Estimates only: a machine-learned model predicted what each named method would give, and no value below is a calculation or measurement. Some random noise has been added.

We consider Hf at an interstitial site located at the Si(001)/amorphous Zr0.7La0.3O1.85 boundary (remark: an idealized interface; a learned potential made the glass), for which the ML-predicted r2SCAN segregation energy is -3.0 eV.
The attachment energy (one extra neutral interstitial joining a neutral cluster, positive if bound) that ML-predicted HSE06 assigns to interstitial B held at the vacancy-centred Se2V cluster in silicon is 3.7 eV.
The segregation energy (negative when the best interface site is more stable than a site inside the semiconductor) obtained with ML-predicted r2SCAN for the F interstitial at the plane of contact between amorphous HfO2 and Si(001) (remark: an idealized interface; a learned potential made the glass) is -2.4 eV.
Using ML-predicted r2SCAN, we find that the relaxed work of separation (cost per unit area of detaching the film, with the impurity on the more favourable face) for the Pd(111)/NbN(001) (rock salt structure) boundary decorated with H at a dose of 6.2e14 cm^-2 (remark: not checked against measurements) is 1.76 J/m².
The entry for Sc occupying one Si site as a nearest neighbour of the As_C substitutional defect in SiC (F-43m) records the ML-predicted HSE06 defect binding energy (pair and separate parts all uncharged, positive means bound) as 1.8 eV.
ML-predicted r2SCAN puts the dopant segregation energy (best interface site relative to the semiconductor interior, negative if the interface is preferred) for the WNi4/Si(111) heterointerface hosting an interstitial Li atom (remark: an idealized interface) at -0.7 eV.
When the vacancy-dopant cluster BiBe3V in germanium is treated with ML-predicted HSE06, the vacancy-dopant cluster binding energy (amount by which the neutral cluster lies below all its isolated neutral parts) is 4.02 eV.
The film-substrate work of separation (including relaxation, with the impurity remaining on the surface where it is more stable) for an overlayer of TiAl(101) on ZrO2-ended cubic perovskite-type BaZrO3(001) with a sheet density of 1.3e15 S atoms per cm² at the buried interface (remark: this method failed a lab check: a work of adhesion's change between two substrates), according to ML-predicted r2SCAN+rVV10, is 0.56 J/m2.
Turning to ζ-Fe2N-type Mo2C(111) covered first with Zr at 1/3 monolayer coverage and then with NiAl(110) (remark: this method has passed no lab check, and failed one on pairs that react), the ML-predicted r2SCAN+rVV10 relaxed work of separation (impurity left on the energetically preferred surface) amounts to about 3.21 J/m2.
For RuAl(110) on β-gallia-type Al2O3(100) with 0.38 ML of H trapped beneath the film (remark: not checked against measurements), ML-predicted r2SCAN gives the work of separation (relaxed, with the impurity staying on whichever surface gives the lower energy) as 0.21 J/m².
The ML-predicted r2SCAN prediction for the interfacial segregation energy of substitutional C on the Si site at the plane of contact between Sn and Si(110) (remark: an idealized interface) is -0.29 eV.
The entry for the NiAl(110)/YB2(10-11) (aluminium diboride structure) interface after the addition of 5.3 atoms of O per square nanometre (remark: this method has passed no lab check, and failed one on pairs that react) records the ML-predicted r2SCAN+rVV10 work of separation (relaxed, with the impurity staying on whichever surface gives the lower energy) as about 0.98 J/m2.
The ML-predicted HSE06 result for the defect-defect binding energy of one C atom in an interstitial position adjacent to an extra Mn atom between lattice sites in La2O3 (remark: all defects neutral) is 4.79 eV.
Using ML-predicted r2SCAN, we find that the relaxed work of separation (impurity left on the energetically preferred surface) for A-type sesquioxide-type La2O3(0001) coated with Rh(001), with Cl at a dose of 1.3e15 cm^-2 at the boundary (remark: not checked against measurements) is 0.9 J/m2.
Turning to GaN with Ag at an interstitial site sitting right next to the Al interstitial (remark: all defects neutral), the ML-predicted HSE06 defect-pair binding energy amounts to 1.4 eV.
For W(110) on fluorite-type CaF2(111) with 0.91 ML of F between them (remark: this method failed a lab check: a work of adhesion's change between two substrates), the relaxed interfacial work of separation expected from ML-predicted r2SCAN+rVV10 is 0.51 J/m2.
